Machine-learning estimates, not calculations

GaSb, B(i) [-1], zinc-blende | ML-estimated r2SCAN | kinetic barrier to long-range diffusion 0.71 eV